Neural-network predictions for possibly hypothetical materials:

We ran ML-r²SCAN+rVV10 shifted to the HSE06 gap on Ge17H15NO4 [P1] and found that its estimated excess of the optical onset over the energy gap is 0.134 eV.
When Br5CsK2Sn [Pnma] is calculated with ML-r²SCAN+rVV10, the c-axis electron effective mass is 2.72 m_e.